# Estimates from a network trained on simulations for known or invented materials

Tb8Ga2Ni6Rh3 (P-3) / ML-r2SCAN meta-GGA / ρλ along the most favorable axis 19.8 ×10⁻¹⁶ Ω m²